Estimates for ideal, clean interfaces

* ScB12(110)/Gd2O3(110) interface: estimated r²SCAN+rVV10 (remark: this method failed a lab check: work of separation) work of separation 2.5 J/m^2
* MnIr(110)/SiTe2(0001) interface: estimated r²SCAN+rVV10 work of separation 2.2 J/m^2
* Th(110)/RbHoSe2(10-14) interface: estimated r²SCAN+rVV10 (remark: this method failed a lab check: work of separation) work of separation 1 J/m^2
* ThNi2(10-10)/NbTe2(20-1) interface: estimated r²SCAN+rVV10 work of separation 2 J/m^2
* Ti3Se4(10-10)/PtTe(0001) interface: estimated r²SCAN+rVV10 work of separation 1.1 J/m^2
* Hf2Si(001)/NbRu(101) interface: estimated r²SCAN+rVV10 work of separation 4.3 J/m^2
* Pm-3n W(100) on R-3m Cs2O(0001): estimated r²SCAN+rVV10 (remark: this method failed a lab check: work of separation) work of separation 0.6 J/m^2
* Sb2Te(0001)/triclinic HfZrO4(001) [baddeleyite (001)] interface: estimated r²SCAN+rVV10 (remark: this method failed a lab check: work of separation) work of separation 0.4 J/m^2
* LaMg2(111)/BP(111)B interface: estimated r²SCAN+rVV10 (remark: this method failed a lab check: work of separation) work of separation 3.2 J/m^2
* MoN(10-11)/trigonal GeO2(10-10) interface: estimated r²SCAN+rVV10 (remark: this method failed a lab check: work of separation) work of separation 3.1 J/m^2
* I4/mmm HfH2(101) on I4/mcm Mo2B(101): estimated r²SCAN+rVV10 work of separation 3.5 J/m^2
* HoTl(110)/CrO2(100) interface: estimated r²SCAN+rVV10 work of separation 3.5 J/m^2
* Ca3SiO(001)/SiGe(110) interface: estimated r²SCAN+rVV10 work of separation 1.7 J/m^2
* Pnnm PtGe2(110) on Fm-3m YB12(110): estimated r²SCAN+rVV10 work of separation 2.4 J/m^2
* PdCoO2(01-12)/K3AuO(110) interface: estimated r²SCAN+rVV10 (remark: this method failed a lab check: work of separation) work of separation 0.7 J/m^2
* IrO2(110)/Sr4As2O(101) interface: estimated r²SCAN+rVV10 (remark: this method failed a lab check: work of separation) work of separation 1.9 J/m^2